Estimates, from a fitted model

compound | ML-estimated average atomic volume [Å³]
Ce4PdLa5Cl3S15 = 23.8
Li2SbSeO4F3 = 12.51
orthorhombic Ca2VTaO6 (Cmc21) = 11.72
SmAgP2 = 19.48
NiB2Cl2 = 16.07
Mo4BBr6 = 23.6
Nb3BrO7 = 15.13
Tb2Sn5Rh3 = 20.8